Estimates for ideal, clean interfaces

Within surrogate r²SCAN+rVV10, Pd(100) (Fm-3m) on a NdPt2(100) (Fd-3m) substrate is found to have an ideal work of separation of 3.76 J m⁻². W(110) bonded to Si-terminated A15-type V3Si(111) was studied in surrogate r²SCAN+rVV10 (remark: this method has passed no lab check, and failed one on pairs that react), where its ideal work of separation equals 4.68 J m⁻². Within surrogate r²SCAN+rVV10, HoHg(100) (Pm-3m) on a Hf(10-11) (P6_3/mmc) substrate is found to have an ideal work of separation of 2.93 J m⁻². Al(100) (Fm-3m) on a VIr3(111) (Pm-3m) substrate was studied in surrogate r²SCAN+rVV10, where its ideal work of separation equals 4.56 J m⁻². RuAl(110) on InTaO4(−111) (wolframite structure) was studied in surrogate r²SCAN+rVV10 (remark: this method failed a lab check: a work of adhesion's change between two substrates), where its ideal work of separation equals 1.72 J m⁻². Pnnm CrB4(101) on Cmce Bi2TeO6(010) was studied in surrogate r²SCAN+rVV10 (remark: this method failed a lab check: work of separation), where its ideal work of separation equals 2.9 J m⁻². Within surrogate r²SCAN+rVV10, TlInS2(0001) (P6_3/mmc) on a SrMg2As2(0001) (P-3m1) substrate is found to have an ideal work of separation of 0.31 J m⁻². Pt3Si(10-1) (C2/m) on a BiFeO3(11-20) (R3c) substrate was studied in surrogate r²SCAN+rVV10 (remark: this method failed a lab check: work of separation), where its ideal work of separation equals 2.12 J m⁻². Within surrogate r²SCAN+rVV10, Cr5B3(001) (I4/mcm) on a Bi2Ir2O7(100) (Fd-3m) substrate is found to have an ideal work of separation of 4.14 J m⁻². SrN2O6(100) (Pa-3) on a ZnS(100) (F-43m) substrate was studied in surrogate r²SCAN+rVV10, where its ideal work of separation equals 0.29 J m⁻². Within surrogate r²SCAN+rVV10, RbBr(100) (Fm-3m) on a Sc4C3(100) (I-43d) substrate is found to have an ideal work of separation of 0.72 J m⁻². Pnma SrRuO3(100) on Fm-3m CdO(100) was studied in surrogate r²SCAN+rVV10 (remark: this method failed a lab check: work of separation), where its ideal work of separation equals 1.2 J m⁻². CoGe2(111) (Cmce) on a Hf2S(0001) (P6_3/mmc) substrate was studied in surrogate r²SCAN+rVV10, where its ideal work of separation equals 3.77 J m⁻². Within surrogate r²SCAN+rVV10, Ir(111) bonded to rock salt-type MgO(001) (remark: this method failed a lab check: a work of adhesion's change between two substrates) is found to have an ideal work of separation of 1 J m⁻². Within surrogate r²SCAN+rVV10, SrSnO3(101) (Pnma) on a BaMoO4(001) (I4_1/a) substrate is found to have an ideal work of separation of 1.28 J m⁻². Within surrogate r²SCAN+rVV10, Si(111) (Fd-3m) on a Sr2ZnN2(001) (I4/mmm) substrate is found to have an ideal work of separation of 0.96 J m⁻². Au(110) (Fm-3m) on a Bi2Ir2O7(110) (Fd-3m) substrate was studied in surrogate r²SCAN+rVV10, where its ideal work of separation equals 1.58 J m⁻². Within surrogate r²SCAN+rVV10, TiB2(10-11) (P6/mmm) on a MoS2(0001) (P6_3/mmc) substrate (remark: this method failed a lab check: work of separation) is found to have an ideal work of separation of 0.75 J m⁻². Within surrogate r²SCAN+rVV10, TbHg(111) (Pm-3m) on a CoGa(111) (Pm-3m) substrate is found to have an ideal work of separation of 3.33 J m⁻². Pnma IrSi(011) on P63/mmc AuSn(10-10) was studied in surrogate r²SCAN+rVV10, where its ideal work of separation equals 2.13 J m⁻². Within surrogate r²SCAN+rVV10, CuScO2(10-10) (P6_3/mmc) on a SrCN2(01-12) (R-3m) substrate is found to have an ideal work of separation of 0.66 J m⁻². Within surrogate r²SCAN+rVV10, TiAl(101) bonded to molybdenum disilicide-type MoSi2(101) (remark: this method has passed no lab check, and failed one on pairs that react) is found to have an ideal work of separation of 3.46 J m⁻². Within surrogate r²SCAN+rVV10, Pd(001) bonded to orthorhombic perovskite-type LaGaO3(120) (remark: this method failed a lab check: a work of adhesion's change between two substrates) is found to have an ideal work of separation of 1.42 J m⁻². Within surrogate r²SCAN+rVV10, Pbam Y4C5(110) on Immm K2PtS2(001) (remark: this method failed a lab check: work of separation) is found to have an ideal work of separation of 0.97 J m⁻². Sb(0001) bonded to C40-type VSi2(0001) was studied in surrogate r²SCAN+rVV10 (remark: this method has passed no lab check, and failed one on pairs that react), where its ideal work of separation equals 1.25 J m⁻². F-43m GaAs(110) on Cc Cu2SnS3(010) was studied in surrogate r²SCAN+rVV10, where its ideal work of separation equals 1.5 J m⁻². Within surrogate r²SCAN+rVV10, ThO2(111) (Fm-3m) on a ZnS(0001)A (P6_3mc) substrate is found to have an ideal work of separation of 0.21 J m⁻². PdAs2(111) (Pa-3) on a Re(0001) (P6_3/mmc) substrate was studied in surrogate r²SCAN+rVV10, where its ideal work of separation equals 3.29 J m⁻². Within surrogate r²SCAN+rVV10, Pm-3m ZrIr3(100) on F-43m GaAs(110) (remark: this method failed a lab check: work of separation) is found to have an ideal work of separation of 3.25 J m⁻². Pd(100) (Fm-3m) on a Ta2N(11-2-1) (P-31m) substrate was studied in surrogate r²SCAN+rVV10, where its ideal work of separation equals 4.81 J m⁻². Within surrogate r²SCAN+rVV10, P42/mnm RuO2(100) on F-43m Li2AgSb(100) (remark: this method failed a lab check: work of separation) is found to have an ideal work of separation of 1.83 J m⁻². Zr2Ni(101) (I4/mcm) on a Nb3Au(100) (Pm-3n) substrate was studied in surrogate r²SCAN+rVV10, where its ideal work of separation equals 3.97 J m⁻².